We used a machine-learned model to estimate what the named method would give for every value below; these are not calculations or measurements. Some random noise has been added.

For the E_bind (neutral pair from neutral constituents, energy released on pairing) for the Li–Mo complex (Li_i–Mo_i) in 2H-tungsten disulfide, the ML-predicted HSE06 value is 0.6 eV.
According to ML-predicted r²SCAN, the separation energy per unit area (after relaxation, impurity kept on the side that minimizes the energy) for Pd(111) on rutile-type IrO2(110) with fluorine impurities at 1.3e15 cm⁻² trapped beneath the film (remark: not checked against measurements) equals 1.44 J m⁻².
The ML-predicted r2SCAN+rVV10 prediction for the separation energy per unit area (after relaxation, impurity kept on the side that minimizes the energy) of the Ag(111)/TaN-terminated ε-Fe2N-type Ta2N(11-21) junction incorporating hydrogen at 2/3 monolayer coverage (remark: this method has passed no lab check, and failed one on pairs that react) is about 1.3 J m⁻².
Evaluating the binding energy (positive if they attract) (between neutral defects) for the Hf_{Ge}–Pt_{Ge} complex in Ge with ML-predicted HSE06 gives 1.38 eV.
